Estimates, from a fitted model

# ML-estimated band gap energy [eV]; ML-estimated Debye temperature θ_D [kelvin]; ML-estimated thermal conductivity κ [W/m·K]
YbCdS$_3$ | 2.15 240 2.1
KCaAlF6 | 11.33 420 2.8
Zn$_{0.19}$Cd$_{0.81}$Se | 1.81 190 3.1
Fd$\bar{3}$m O$_{0.1}$C$_{0.9}$ | 2.61 840 62
GaAs0.2N0.8 | 1.93 530 22
Na$_{14}$Co$_2$GeMo$_3$O$_{21}$ | 2.22 380 1.9
GdPS2.4Se1.6 | 2.70 220 1.6
Mg$_{0.8}$Hg$_{0.2}$Li$_2$HfSe$_4$ | 2.06 240 1.1
CaYHBr$_4$ | 4.82 190 1.2
BaS$_{0.96}$Se$_{0.04}$F | 2.61 250 1.4
Rb$_{1.85}$Cs$_{0.15}$Cd$_3$O$_4$ | 2.44 240 2.2
Ag$_{0.1}$Na$_{0.9}$LiTe | 2.70 230 1.3
Nd$_4$Sn$_{0.25}$Ge$_{2.75}$S$_{12}$ | 2.47 280 1.0
Al$_2$CuS$_4$ | 1.47 370 2.4
KAsNaSe$_3$ | 2.02 170 0.78
P$\bar{3}$m1 HfS$_{0.3}$Se$_{1.7}$ | 1.26 200 4.1
K$_{0.9}$Li$_{0.1}$ClO$_3$ | 7.93 250 1.2
Pnnm FeAs$_{1.62}$Se$_{0.38}$ | 0.17 460 6.0
ZnAl$_{0.95}$Ga$_{0.05}$AsS | 2.54 350 6.4
I41/amd Tb0.02Bi0.98VO4 | 2.66 300 2.4
Sn$_{0.78}$Co$_{0.22}$O$_2$ | 2.80 520 13
Zn$_{0.97}$Ga$_{0.01}$Sb$_{0.03}$Te$_{0.99}$ | 2.05 220 7.0
CdIr4S8 | 1.26 310 6.4
In$_3$SiAg$_3$S$_8$ | 2.22 210 0.66
Bi$_{1.7}$Ga$_{0.3}$Se$_3$ | 0.63 170 0.59
Cu$_{0.02}$Na$_{0.98}$S | 2.01 290 1.3
Cs$_2$MnI$_6$ | 1.94 99 0.50
Sr$_2$S$_2$O | 2.54 280 1.5
C2/m Ba$_2$C(NCl)$_2$ | 4.77 190 1.9
P2$_1$/c I$_{0.5}$Br$_{1.5}$O$_5$ | 3.50 220 1.4
Li$_{2.7}$Pd$_{0.3}$NO$_4$ | 2.70 450 2.0
Mn$_{0.9}$Zn$_{0.1}$Ga$_2$Se$_4$ | 2.53 240 2.7